## Ca2InSe7H7 (space group C2/c, No. 15)
ML-DFT (r2SCAN) results
hole mass: 1.69 m_e